Learned estimates of DFT results for possibly hypothetical materials (not simulated directly)

formula & symmetry & system & functional & remark & result \\
\hline
CaIn$_2$ & P6$_3$/mmc, no. 194 & v$_{In}^{×}$ center, In-rich growth conditions & ML-DFT (r2SCAN) & - & defect formation energy 1.68 eV \\
Hf$_3$GeO$_6$ & Cm, no. 8 & - & ML-r2SCAN+U & - & formation enthalpy -3.27 eV/atom \\
Co$_3$Cu/amorphous Al$_2$O$_3$ interface & - & - & ML-DFT (r2SCAN) & a learned potential made the glass; this method failed a lab check & gate electrode EWF 4.29 eV \\
amorphous SiScO$_x$N$_y$ (Si:Sc = 86:14, O:N = 70:30) & - & - & ML-hybrid DFT (HSE06) & a learned potential made the glass & predicted band gap including tail states 4.37 eV \\
Ag$_2$HgSiS$_4$(001) & I$\bar{4}$2m, no. 121 & from the bulk band edges & ML-r2SCAN+rVV10 & - & VBM depth below vacuum 5.19 eV \\
Cs$_2$LaGa$_2$P$_6$ & P2$_1$/c, no. 14 & - & ML-DFT (r2SCAN) & - & average LTC at 300 K excluding isotope scattering, from r2SCAN Boltzmann transport calculations 1.27 W/mK \\
YAgSe$_2$ & C2/m, no. 12 & Pt$_{Ag}$ center & ML-r2SCAN with HSE06 band edges & further charges may be stable & (+/0) donor level above the valence band 0.69 eV \\
amorphous Ge$_{43}$S$_{19}$Se$_{18}$Te$_{20}$ & - & - & ML-r2SCAN+rVV10 & a learned potential made the glass & modulus of elasticity in tension 25.4 GPa \\
R-3m RbLuS2(0001) on I4/mmm Dy2O2Te(101) & - & - & ML-r2SCAN+rVV10 with HSE06 band edges & 4f levels left out & ΔE$_v$ (RbLuS$_2$ relative to Dy$_2$O$_2$Te) 0.54 eV \\
Ca$_2$SnPtS$_4$ & P$\bar{4}$2m, no. 111 & v$_{S}^{×}$ center, S-rich growth conditions & ML-r2SCAN+rVV10 & - & defect formation energy 1.69 eV \\
Fr2LiVS4 & Fddd & - & ML-r2SCAN and r2SCAN+rVV10 & - & ε$_s$ 6.8 \\
amorphous LaSiAlHfO$_x$N$_y$ (La:Si:Al:Hf = 65:14:12:9, O:N = 54:46) & - & - & ML-r2SCAN+rVV10 & a learned potential made the glass & formation energy E$_f$ -2.60 eV/atom \\
amorphous Sb63Ga9Se28 & - & - & ML-r2SCAN+rVV10 & a learned potential made the glass & modulus of elasticity in tension 30.7 GPa \\
YCdGe & I4/mmm, no. 139 & - & ML-DFT (r2SCAN) & - & elastic shear modulus 46.9 GPa \\
La2Er3ScTe9 & Pmmn & - & ML-r2SCAN+rVV10 & - & formation enthalpy -1.66 eV/atom \\
Zr$_{16}$In$_8$Sn$_7$Ge & P4/mmm, no. 123 & - & ML-DFT (r2SCAN) & - & elastic shear modulus 55 GPa \\
Ba$_4$GeSiSe$_8$(100) & Pmc2$_1$, no. 26 & - & ML-r2SCAN+rVV10 & - & surface energy per unit area 0.53 J/m2 \\
amorphous Sb19Te47Se34 & - & - & ML-hybrid DFT (HSE06) & a learned potential made the glass & predicted band gap (tail states excluded) 1.24 eV \\
Lu$_4$Hf$_7$Ga$_3$ & Cmmm, no. 65 & - & ML-DFT (r2SCAN) & without LO-TO splitting & highest-frequency Γ mode without LO–TO splitting 192 cm⁻¹ \\
amorphous Hf$_{0.6}$Sc$_{0.4}$O$_{1.8}$/GaN & - & - & ML-r2SCAN with hybrid band edges & a learned potential made the glass; this method failed a lab check & CBO (Hf$_{0.6}$Sc$_{0.4}$O$_{1.8}$ relative to GaN) 1.82 eV \\
C$_8$H$_{12}$O$_3$ & P$\bar{1}$, no. 2 & - & ML-hybrid DFT (HSE06) & without LO-TO splitting & highest-frequency Γ mode without LO–TO splitting 3231 cm⁻¹ \\
amorphous Te$_{0.54}$Bi$_{0.39}$Ti$_{0.07}$O$_{1.805}$ & - & - & ML-r2SCAN+rVV10 & a learned potential made the glass & volumetric mass density 6.69 g/cm^3 \\
amorphous P2Si2O7 on GaN & - & - & ML-r2SCAN with hybrid band edges & a learned potential made the glass; this method failed a lab check & CBO (P$_2$Si$_2$O$_7$ relative to GaN) 4.53 eV \\
BaBeO$_2$ & R$\bar{3}$c, no. 167 & H$_{i}$ center & an ML model of the study of a defect (r2SCAN, against HSE06's band edges) & further charges may be stable & defect formation energy for a midgap Fermi level, minimized over the allowed atomic chemical potentials 1.01 eV \\